Approximate values from a learned model for known or invented materials (not first-principles results).

Pd2Al [I41/amd] by ML-r2SCAN => ε_2 at 1.5 eV excluding the intraband (Drude) term 26.1